- tetragonal ThPtAg intermetallic [I4/m, tetragonal]: ML-r²SCAN (remark: without LO-TO splitting) highest-frequency Γ mode without LO–TO splitting 148 cm^-1
- rhombohedral ZnNi2WO6 (zinc nickel tungsten oxide) [R3, rhombohedral]: ML-r²SCAN+U (remark: without LO-TO splitting) highest-frequency Γ mode without LO–TO splitting 826 cm^-1
- cubic Ta3O (tantalum oxide) [Pm-3n, cubic]: ML-r²SCAN (remark: without LO-TO splitting) highest-frequency Γ mode without LO–TO splitting 445 cm^-1
- RhTiSbO6 [P1]: ML-r²SCAN (remark: without LO-TO splitting) highest-frequency Γ mode without LO–TO splitting 764 cm^-1
- cubic HfScRuGa intermetallic [F-43m, cubic]: ML-r²SCAN (remark: without LO-TO splitting) highest-frequency Γ mode without LO–TO splitting 232 cm^-1
- monoclinic CsAl2SiTe3S3 [P2_1/c, monoclinic]: ML-r²SCAN (remark: without LO-TO splitting) highest-frequency Γ mode without LO–TO splitting 564 cm^-1
- rhombohedral HgMn2UO6 (mercury manganese uranium oxide) [R3, rhombohedral]: ML-r²SCAN+U (remark: without LO-TO splitting) highest-frequency Γ mode without LO–TO splitting 652 cm^-1
- orthorhombic Ga2SiO5 [Pnma, orthorhombic]: ML-r²SCAN (remark: without LO-TO splitting) highest-frequency Γ mode without LO–TO splitting 1110 cm^-1
- tetragonal Li2S2 (lithium sulfide) [P4_2/mnm, tetragonal]: ML-r²SCAN (remark: without LO-TO splitting) highest-frequency Γ mode without LO–TO splitting 504 cm^-1
- K7Zr3HO10 [P21/m]: ML-r²SCAN (remark: without LO-TO splitting) highest-frequency Γ mode without LO–TO splitting 2034 cm^-1
- Li2Zn4O5 [Pnnm]: ML-r²SCAN0 (remark: without LO-TO splitting) highest-frequency Γ mode without LO–TO splitting 671 cm^-1
- cubic NiLa2O4 (nickel lanthanum oxide) [Fd-3m, cubic]: ML-r²SCAN (remark: without LO-TO splitting) highest-frequency Γ mode without LO–TO splitting 568 cm^-1
- tetragonal Ba4Sb2O [I4mm, tetragonal]: ML-r²SCAN+rVV10 (remark: without LO-TO splitting) highest-frequency Γ mode without LO–TO splitting 239 cm^-1
- monoclinic Li2CaSnCdTe4 [Cm, monoclinic]: ML-r²SCANh (remark: without LO-TO splitting) highest-frequency Γ mode without LO–TO splitting 315 cm^-1
- Cr5Re2O12 [C2/m]: ML-PBEsol+U (remark: without LO-TO splitting) highest-frequency Γ mode without LO–TO splitting 777 cm^-1
- hexagonal Cs3TaF8 (cesium tantalum fluoride) [P6_3mc, hexagonal]: ML-r²SCAN (remark: without LO-TO splitting) highest-frequency Γ mode without LO–TO splitting 628 cm^-1